ML-r2SCAN gives intermetallic SrAgGa₂Sn [Imm2] (remark: without LO-TO splitting) a highest optical phonon frequency at Γ of 201 cm⁻¹.
ML-r2SCAN predicts that the strontium tungsten oxide SrWO₄ [I4₁/a] (remark: without LO-TO splitting) has a highest optical phonon frequency at Γ of 932 cm⁻¹.
ML-r2SCANh predicts that Rb₂KAsF₆ [Fm3̄m] (remark: without LO-TO splitting) has a highest optical phonon frequency at Γ of 500 cm⁻¹.
ML-r2SCAN gives Bi₂O₂ICl [C2] (remark: without LO-TO splitting) a highest optical phonon frequency at Γ of 494 cm⁻¹.
ML-r2SCAN gives the cadmium niobium fluoride CdNbF₆ [C2/m] (remark: without LO-TO splitting) a highest optical phonon frequency at Γ of 632 cm⁻¹.
ML-r2SCAN+rVV10 gives Rb2NaP [P63/mmc] (remark: without LO-TO splitting) a highest optical phonon frequency at Γ of 201 cm⁻¹.
ML-r2SCAN gives Pt3Si [Pnma] (remark: without LO-TO splitting) a highest optical phonon frequency at Γ of 409 cm⁻¹.
ML-r2SCAN+U gives Na2Ni2Mo3O12 [P-1] (remark: without LO-TO splitting) a highest optical phonon frequency at Γ of 964 cm⁻¹.
ML-r2SCAN predicts that the tungsten molybdenum carbide WMo₃C₂ [Pc] (remark: without LO-TO splitting) has a highest optical phonon frequency at Γ of 664 cm⁻¹.
ML-r2SCANh predicts that MgSiO₃ [R3̄] (remark: without LO-TO splitting) has a highest optical phonon frequency at Γ of 814 cm⁻¹.
ML-r2SCAN gives Zr4SiSb7 [P-3m1] (remark: without LO-TO splitting) a highest optical phonon frequency at Γ of 270 cm⁻¹.
ML-r2SCAN+U predicts that LaTl4Fe7O18 [P1] (remark: without LO-TO splitting) has a highest optical phonon frequency at Γ of 640 cm⁻¹.
ML-r2SCAN predicts that H₁₅C₁₁SN₃O₆ [P1̄] (remark: without LO-TO splitting) has a highest optical phonon frequency at Γ of 3520 cm⁻¹.
ML-r2SCAN predicts that the barium calcium palladium fluoride BaCaPdF₆ [Aea2] (remark: without LO-TO splitting) has a highest optical phonon frequency at Γ of 513 cm⁻¹.
ML-r2SCAN gives NaCu2PaS4 [Ama2] (remark: without LO-TO splitting) a highest optical phonon frequency at Γ of 357 cm⁻¹.
ML-r2SCAN predicts that the bismuth gallium sulfide Bi₂Ga₄S₉ [P3̄c1] (remark: without LO-TO splitting) has a highest optical phonon frequency at Γ of 361 cm⁻¹.
ML-r2SCAN predicts that intermetallic YPtGa₂ [Cmcm] (remark: without LO-TO splitting) has a highest optical phonon frequency at Γ of 218 cm⁻¹.
ML-r2SCAN+U predicts that the copper tantalum oxide Cu₂Ta₄O₁₁ [C2] (remark: without LO-TO splitting) has a highest optical phonon frequency at Γ of 927 cm⁻¹.
ML-r2SCAN predicts that BaRaScCdO₆ [P2₁2₁2₁] (remark: without LO-TO splitting) has a highest optical phonon frequency at Γ of 695 cm⁻¹.
ML-r2SCAN predicts that the sodium aluminum hydride NaAlH₄ [Pnma] (remark: without LO-TO splitting) has a highest optical phonon frequency at Γ of 1905 cm⁻¹.
ML-r2SCAN+U predicts that Mn2GeZrO6 [R3] (remark: without LO-TO splitting) has a highest optical phonon frequency at Γ of 717 cm⁻¹.
ML-HSE06 predicts that BaSrZr₂Ta₂Nb₂O₁₆ [P3̄m1] (remark: without LO-TO splitting) has a highest optical phonon frequency at Γ of 906 cm⁻¹.
ML-r2SCAN predicts that Al2WN4 [Fd-3m] (remark: without LO-TO splitting) has a highest optical phonon frequency at Γ of 947 cm⁻¹.
ML-r2SCAN+U predicts that VO(CrO₄) [Pnma] (remark: without LO-TO splitting) has a highest optical phonon frequency at Γ of 1062 cm⁻¹.
ML-r2SCAN predicts that Be₃Zn₁₂B₄O₂₁ [P2₁/c] (remark: without LO-TO splitting) has a highest optical phonon frequency at Γ of 1189 cm⁻¹.
ML-r2SCAN+rVV10 gives Mn(SO4)2 [R3] (remark: without LO-TO splitting) a highest optical phonon frequency at Γ of 1281 cm⁻¹.
ML-r2SCAN predicts that Cr₅Si₄Pd [C2/c] (remark: without LO-TO splitting) has a highest optical phonon frequency at Γ of 430 cm⁻¹.
ML-r2SCAN predicts that Ba₄Ca₂Ta₂Nb₄O₂₁ [P1̄] (remark: without LO-TO splitting) has a highest optical phonon frequency at Γ of 879 cm⁻¹.
ML-r2SCAN+rVV10 gives Cs₄IBr₃ [Cmmm] (remark: without LO-TO splitting) a highest optical phonon frequency at Γ of 117 cm⁻¹.
ML-r2SCAN gives the copper niobium oxide CuNb₂O₆ [P2₁/c] (remark: without LO-TO splitting) a highest optical phonon frequency at Γ of 860 cm⁻¹.
ML-r2SCAN gives Pb3Si [Fm-3m] (remark: without LO-TO splitting) a highest optical phonon frequency at Γ of 179 cm⁻¹.
ML-r2SCAN predicts that Sr₆CuNiIr₂O₁₂ [P4mm] (remark: without LO-TO splitting) has a highest optical phonon frequency at Γ of 686 cm⁻¹.